Estimated by a model fitted to DFT

Task: estimate the ML-predicted HSE06 result for Hf on the Si sublattice immediately neighbouring N at a site normally held by O in zircon, ZrSiO4.
Answer: binding energy associated with Hf_Si(0) + N_O(0) → Hf_Si–N_O(0) -0.04 eV

Q: What does ML-estimated HSE06 give for bromine migration by the interstitial mechanism in GaP in F-43m (zinc-blende, charge +3)?
A: The diffusion barrier is 1.82 eV.

Q: What does estimated HSE06 give for the first-neighbour pair formed by the Cu interstitial and one Li atom in place of a host Hf atom in monoclinic HfO2?
A: The binding energy with the Fermi level at the conduction band's bottom is 0.27 eV.

Task: estimate the ML-predicted HSE06 result for a Hf_La substitution next to Li on the La site in hexagonal La2O3.
Answer: binding energy (positive if they attract) (Hf_La(+1) + Li_La(-2) → Hf_La–Li_La(-1)) 0.54 eV

Q: What does estimated r2SCAN give for diffusing Ga interstitials in the +1 charge state in SnO2 in P42/mnm (rutile)?
A: The activation energy for migration is 0.66 eV.

Q: What does ML-estimated HSE06 give for the Ca_Si-O_Si pair in orthorhombic Si2N2O (remark: shallow levels aren't counted)?
A: The -2/-4 level, VBM-referenced is 5.21 eV.

Q: What does ML-predicted HSE give for an oxygen interstitial defect complexed with a vanadium interstitial defect in silicon (Si)?
A: The association energy for p-type limit, EF = Ev (positive = bound) is 0.58 eV.

Task: estimate the estimated HSE06 result for the 0 state of Cr on interstitial sites in Al2O3 (corundum).
Answer: hopping barrier for long-range diffusion 2.97 eV

Task: estimate the surrogate r2SCAN result for Ta(i) carrying total charge +1 in ZnTe in F-43m (zinc-blende).
Answer: hopping barrier for long-range diffusion 1.31 eV

Task: estimate the ML-predicted HSE06 result for the Fe_W-Sn_W complex in 2H-WSe2.
Answer: complex binding energy for total charge -1 0.01 eV

Q: What does ML-predicted HSE06 give for substitutional B on the Cu site adjacent to the W_Cu substitutional defect in cuprite (Cu2O) (remark: shallow levels aren't counted)?
A: The +1/0 charge-state transition energy above the VBM is 1.48 eV.

Task: estimate the estimated HSE06 result for substitutional Al on the Ga site immediately neighbouring the Ga_Zn substitutional defect in InGaZnO4 in P2/m (an ordered alloy).
Answer: binding energy for E_F pinned at the valence band's top 0.02 eV

Q: What does estimated HSE06 give for Al on Hf's site next to Ta on Zr's site in HfZrO4 in Pc (an ordered alloy)?
A: The E_B (neutral) is 4.03 eV.

Task: estimate the surrogate HSE06 result for a K interstitial beside Be substituting for Al in wurtzite AlN in P63mc.
Answer: binding energy for E_F pinned at the valence band's top 0.58 eV

Q: What does ML-HSE06 give for the W_Al-C_i complex in rhombohedral LaAlO3 in R-3c?
A: The reaction energy gain for W_Al(0) + C_i(-2) → W_Al–C_i(-2) is 1.21 eV.

Task: estimate the estimated HSE06 result for Li replacing a Ga atom paired with Y at a Ga site in wurtzite GaN in P63mc (remark: shallow levels aren't counted).
Answer: -1/-2 ionization level above the VBM 1.25 eV

Task: estimate the ML-predicted r2SCAN result for Ba on interstitial sites, q = +2 in YOF in R-3m (rhombohedral).
Answer: migration barrier 1.99 eV

Task: estimate the ML-predicted HSE06 result for a Cr interstitial next to an extra, interstitial H atom in β-Ga2O3.
Answer: defect-pair binding energy for Cr_i(+2) + H_i(+1) → Cr_i–H_i(+3) -0.52 eV

Task: estimate the ML-estimated HSE06 result for Al at a Sr site next to a Cu atom at an interstitial site in tetragonal SrTiO3.
Answer: binding energy (positive if they attract) (Al_Sr(+1) + Cu_i(+1) → Al_Sr–Cu_i(+2)) 0.46 eV

Q: What does ML-r2SCAN give for interstitially diffusing Cr with charge +2 in 4H-SiC?
A: The migration energy is 3.12 eV.

Task: estimate the ML-HSE06 result for one Al atom in place of a host Si atom in the first coordination shell of the K interstitial in β-Si3N4.
Answer: binding energy in the neutral charge state 5.63 eV

Q: What does surrogate r2SCAN give for Ta atom at an interstitial site in charge state +2 in SnO (tetragonal)?
A: The energy barrier for diffusion (excluding formation) is 1.18 eV.

Task: estimate the ML-HSE06 result for a complex of a single W atom replacing Zr and an extra Mn atom between lattice sites at nearest-neighbour separation in monoclinic ZrO2.
Answer: Fermi-level-dependent binding energy at mid-gap 0.01 eV

Task: estimate the ML-HSE06 result for a complex of a N_O substitution and a Te_O substitution in MgO in Fm-3m (remark: shallow levels aren't counted).
Answer: thermodynamic +1/0 level above the valence band 2.43 eV

Task: estimate the estimated r2SCAN result for P in interstitial configuration with charge -1 in AlAs (zinc-blende).
Answer: energy barrier for diffusion (excluding formation) 0.93 eV

Task: estimate the surrogate HSE06 result for P substituting for Be and the Sr-on-Be substitution on neighbouring sites in wurtzite BeO.
Answer: pair binding energy for a Fermi level at the valence band's top -0.83 eV

Q: What does ML-predicted HSE06 give for mobile interstitial Pd in the +1 charge state in bulk 2H-WS2?
A: The energy barrier for diffusion (excluding formation) is 0.7 eV.

Q: What does ML-predicted HSE06 give for a Sr_Si substitution beside As substituting for Si in α-quartz SiO2?
A: The binding energy associated with As_Si(+1) + Sr_Si(-1) → As_Si–Sr_Si(0) is 1.78 eV.

Task: estimate the estimated r2SCAN result for vacancy-mediated S diffusion in GaAs in F-43m (zinc-blende, on As's site, paired with a vacancy of As, charge 0).
Answer: diffusion barrier 2.55 eV

Task: estimate the estimated r2SCAN meta-GGA result for vanadium hopping between interstitial positions in gallium antimonide (GaSb) in F-43m (zinc-blende, q=+1).
Answer: migration barrier 0.79 eV

Task: estimate the estimated HSE06 result for a complex of F occupying one O site and the In_Ge substitutional defect at nearest-neighbour separation in argutite (GeO2).
Answer: binding energy of the complex formed via F_O(+1) + In_Ge(0) → F_O–In_Ge(+1) 0.44 eV

Task: estimate the surrogate HSE06 result for the C_Ge-C_Si complex in SiGe, ordered as zinc blende (the real alloy is random) (remark: shallow levels aren't counted).
Answer: transition level for 0/-1 relative to the VBM 0.9 eV